1. barium magnesium fluoride (010) [Cmc2₁]/gallium arsenide (100) [F-43m] heterostructure: ML-r2SCAN+rVV10 with HSE06 band edges valence offset (film less substrate) -6.2 eV